Output of a DFT surrogate for real and hypothetical materials (not simulated directly):

LiTaCl6 [P-31m] by ML-r2SCAN+rVV10 => vibrational contribution to the free energy at 1000 K -393 meV per atom
TlPbPS4 [Pnma] by ML-r2SCAN+rVV10 => vibrational contribution to the free energy at 1000 K -431 meV per atom
TlSc3O6 [P-1] by ML-r2SCAN => vibrational contribution to the free energy at 1000 K -219 meV per atom
SrSnSi2O6 [Cmcm] by ML-r2SCAN => vibrational contribution to the free energy at 1000 K -190 meV per atom
Sr3MoTe5 [Amm2] by ML-r2SCAN => vibrational contribution to the free energy at 1000 K -532 meV per atom
Na8SnP4 [Fd-3m] by ML-r2SCAN+rVV10 => vibrational contribution to the free energy at 1000 K -394 meV per atom
MgAgIn2 [P4/mmm] by ML-r2SCAN => vibrational contribution to the free energy at 1000 K -526 meV per atom
Ca11(SiAs2)2As6 [P42/mnm] by ML-r2SCAN => vibrational contribution to the free energy at 1000 K -394 meV per atom